# ML estimates for known or invented materials

Calculations on LaSmScCrC3 (Cm) with ML-DFT-r2SCAN yield a free-carrier plasma frequency of 1.95 eV.

With ML-r2SCAN and r2SCAN+rVV10, we obtain for ScSnTe3 (P-31m, #162) an ε(0) of 15.6.

Calculations on ScHoRhSi2 (C2/m, #12) with ML-DFT-r2SCAN yield a formation energy per atom of -1.07 eV per atom.

With ML-DFT-HSE06, we obtain for MgY2SnN4 (I-4, #82) an estimated band-gap energy of 2.86 eV.

With ML-r2SCAN+rVV10, we obtain for the TaNi2Te2 homobilayer (remark: this method failed a lab check) a work of separation of 0.371 J/m2.

With ML-r2SCAN+rVV10, we obtain for ScBr2F (C2/m, #12) a m_e* of 2.19 m_e.

Calculations on Y2MgMnO6 (C2/m, #12) with ML-r2SCAN0 yield an estimated band-gap energy of 5.61 eV.

With ML-DFT-r2SCAN, we obtain for LaYCoAlO6 (P2_1, #4) a hole effective mass m_h* of 6.3 m_e.

Calculations on Ba2HgS3 (Cmcm) with ML-r2SCAN+rVV10 yield a hole effective mass m_h* of 1.24 m_e.

With ML-r2SCAN+rVV10, we obtain for La5YO6Te3 (Imm2, #44) (remark: without LO-TO splitting) a highest optical phonon frequency at Γ of 494 cm^-1.

Calculations on a substitutional N impurity at the Te site in Ag6W3O8(TeO3)4 (C2/c, #15) with ML-DFT-HSE06 (remark: further charges may be stable) yield an acceptor ionization energy (0/-) of 1.01 eV.

Calculations on Si27.3Mg14.1O38.7N19.9 glass with an ML model of a learned potential yield a specific mass of 2.72 g cm⁻³.

With ML-r2SCAN with HSE06 band edges, we obtain for a N-on-Mg antisite in magnesium silicon nitride (MgSiN2) (Pna2_1, #33) (remark: further charges may be stable) an acceptor ionization energy (0/-) of 2.26 eV.

With ML-r2SCAN+rVV10 with HSE06 band edges, we obtain for rhombohedral sodium lutetium sulfide (0001) with a rhombohedral bismuth(01-12) overlayer (remark: this method failed a lab check) a Φ_Bn of 2.54 eV.

Calculations on the AlP0.25As0.75–Ge0.03125Si0.96875 heterointerface (substrate: GaAs(001)) with ML-HSE06 with spin–orbit coupling (remark: this method failed a lab check) yield a conduction band discontinuity ΔE_c (positive if higher in the second layer) of -0.49 eV.

Calculations on the BeAu/germanium(111) interface with ML-DFT-r2SCAN yield an interfacial energy of 0.70 J/m2.

With ML-HSEsol, we obtain for Sn2V3O10 (Pmn2_1, #31) (remark: without LO-TO splitting) a highest optical phonon frequency at Γ of 831 cm^-1.

With ML-DFT-r2SCAN, we obtain for Y3TaN2O12 (Cmcm, #63) a m_e* of 3.3 m_e.

With ML-r2SCAN+rVV10, we obtain for InSiTe3 (R-3) (temperature: 300) a κ_L (avg., isotopically pure, 300 K, r2SCAN-BTE) of 2.04 W m-1 K-1.

With ML-DFT-r2SCAN, we obtain for MgSr7O8 (C2, #5) a r2SCAN electronic dielectric constant of 3.49.

Calculations on Hf2ZrNbN (P4/mmm, #123) with ML-DFT-r2SCAN yield a formation energy per atom of -0.77 eV per atom.

Calculations on a substitutional Nb impurity at the Zr site in InZr2SiN5 (P4/ncc, #130) with an ML model of the study of a defect (r2SCAN+rVV10, against HSE06's band edges) (remark: further charges may be stable) yield an E_form (mid-gap Fermi level, growth conditions favoring the defect) of 0.48 eV.

Calculations on BaCr2RuO6 (P312, #149) with ML-DFT-HSE06 yield an estimated band-gap energy of 2.09 eV.

With ML-DFT-HSE06, we obtain for PuSn2Pb3I7 (Fd-3m, #227) an estimated band-gap energy of 1.46 eV.

With ML-r2SCAN+rVV10, we obtain for P63/mmc PdTe(10-10) on Fm-3m MgS(100) (remark: this method failed a lab check) a work of separation of 0.31 J/m2.

With ML-DFT-r2SCAN, we obtain for Sr4NiRh3C4N4 (Pmmn, #59) a shear modulus μ of 47.2 GPa.

Calculations on orthorhombic barium iodide (001) with a cubic cobalt monosilicide (111) overlayer with ML-r2SCAN+rVV10 with HSE06 band edges (remark: this method failed a lab check) yield a Φ_Bn of 1.53 eV.

With ML-DFT-r2SCAN, we obtain for the a-SiO2/a-HfO2 interface with Li–La oxide interlayer (cation ratio 50:50) (remark: a learned potential made the glass; this method failed a lab check; the HfO2 is largely crystalline) a gate threshold voltage shift of -0.775 V.

With ML-r2SCAN+rVV10, we obtain for ScTiN2 (R-3m, #166) a bulk modulus B of 258 GPa.

Calculations on magnesium silicon nitride (100) covered by sodium(110) with ML-r2SCAN+rVV10 (remark: this method failed a lab check) yield a work of separation of 1.06 J/m2.

With ML-r2SCAN+rVV10, we obtain for Rb7Cr3AsS15 (R-3c, #167) a hole effective mass m_h* of 7.4 m_e.

With ML-DFT-r2SCAN, we obtain for Ca3Nb3In8Ga4S3 (P4/nmm, #129) a bulk modulus B of 71 GPa.